Machine-learning estimates, not calculations

[estimated r²SCAN+rVV10] Rh (111) in contact with Mo2C (110) (remark: this method has passed no lab check, and failed one on pairs that react): reversible work per unit area to separate the interface into two free surfaces = 4.66 J/m²
[estimated r²SCAN+rVV10] R-3m PtCoO2(0001) on Fm-3m Fe3Si(111): work per unit area to separate the interface into two free surfaces = 5.67 J/m²
[estimated r²SCAN+rVV10] Ru(0001) on BaF2(111) (fluorite structure) (remark: this method failed a lab check: a work of adhesion's change between two substrates): reversible work per unit area to separate the interface into two free surfaces = 0.64 J/m²
[estimated r²SCAN+rVV10] film of Gd3BiO3 (001) on BaCl2 (001): work per unit area to separate the interface into two free surfaces = 0.74 J/m²
[estimated r²SCAN+rVV10] film of Rh2P (111) on LaPd3 (111): work per unit area to separate the interface into two free surfaces = 2.47 J/m²
[estimated r²SCAN+rVV10] film of monoclinic MoO2 (010) on Fe (110): work per unit area to separate the interface into two free surfaces = 2.66 J/m²
[estimated r²SCAN+rVV10] film of TiO (20-1) on Sb (0001): work per unit area to separate the interface into two free surfaces = 1.12 J/m²
[estimated r²SCAN+rVV10] film of Ba2HfS4 (001) on BaHI (001): work per unit area to separate the interface into two free surfaces = 0.39 J/m²
[estimated r²SCAN+rVV10] Sr(001) on Sc-ended ScB2(0001) (aluminium diboride structure) (remark: this method has passed no lab check, and failed one on pairs that react): reversible work per unit area to separate the interface into two free surfaces = 1.28 J/m²
[estimated r²SCAN+rVV10] P6/mmm TaB2(10-11) on F-43m HfPdSn(100) (remark: this method failed a lab check: work of separation): work per unit area to separate the interface into two free surfaces = 2.72 J/m²
[estimated r²SCAN+rVV10] film of Hf3Al3C5 (0001) on YScO3 (001) (remark: this method failed a lab check: work of separation): work per unit area to separate the interface into two free surfaces = 2.73 J/m²
[estimated r²SCAN+rVV10] P63/mmc V2GaC(0001) on R-3c Al2O3(01-12) (remark: this method failed a lab check: work of separation): work per unit area to separate the interface into two free surfaces = 2.36 J/m²